According to ML-DFT-r2SCAN, Ag₃Nb on an a-Al₂O₃ substrate (remark: a learned potential made the glass; this method failed a lab check) has an eWF of 4.04 eV.
According to ML-HSE06 + spin-orbit coupling, Zn0.5625Cd0.4375S/GaAs on Al0.0625Ga0.9375Sb(001) (remark: this method failed a lab check) has a ΔE_c (GaAs relative to Zn₀.₅₆₂₅Cd₀.₄₃₇₅S) of -0.25 eV.
At the ML-DFT-r2SCAN level, the (10-1) surface of monoclinic Nb₂O₁₅P₄ in #4 shows a surface energy of 0.92 J m-2.
At the ML-r2SCAN+rVV10 level, rhombohedral Br₃Cl₉O₁₂Sb₈ in #155 shows a B_0 of 25.5 GPa.
According to ML-DFT-r2SCAN, cubic CInTb₃ in #221 has a ħω_p of 0.80 eV.
At the ML-r2SCAN+rVV10 level, Pb(111) on top of YTaO₄(010) (remark: this method failed a lab check) shows an interfacial cleavage energy of 0.35 J m-2.
At the ML model of the study of adsorption in HSE06+D4 (starting from r2SCAN's structures) level, the (10-10) surface of trigonal Hf₅Rh₆Zr in #156 shows an energy of adsorption of CO from the D4-corrected HSE06 hybrid functional of -2.39 eV.
According to ML-DFT-r2SCAN, monoclinic Ni₁₂Pd₈Pt₁₁Ti₅ in #12 has a formation energy of -0.43 eV per atom.
According to ML-DFT-r2SCAN, amorphous Ta37Si32Al31 oxynitride with 25% N (remark: a learned potential made the glass) has an estimated E_g (with band tails) of 2.72 eV.
According to ML-r2SCAN+rVV10, ZrSe in P-6m2 has a formation energy of -1.59 eV per atom.
At the ML-HSE06 + spin-orbit coupling level, the GaP₀.₁₂₅As₀.₈₇₅/Ga₀.₅₆₂₅Al₀.₄₃₇₅As interface, (001) orientation, at the in-plane lattice constant of InAs (remark: this method failed a lab check) shows a ΔE_v (GaAs₀.₈₇₅P₀.₁₂₅ relative to Al₀.₄₃₇₅Ga₀.₅₆₂₅As) of 0.22 eV.
At the ML-DFT-r2SCAN level, the (001) surface of Ruddlesden–Popper O₇Sn₂Sr₃ in #36 (from the bulk band edges) shows an ionization potential (IP) of 4.99 eV.
At the ML-r2SCAN with HSE06 band edges level, the PdGa/Ge(111) interface (remark: this method failed a lab check) shows an electron Schottky barrier of 0.65 eV.
According to ML-r2SCAN+rVV10, orthorhombic CaInSb in #62 has a formation energy of -0.72 eV per atom.
At the ML-DFT-PBEsol level, rhombohedral Co₅S₃ in #166 shows a formation energy of -0.38 eV per atom.
At the ML-DFT-r2SCAN level, HfZrTi6N8 in Fm-3m shows a formation energy of -1.89 eV per atom.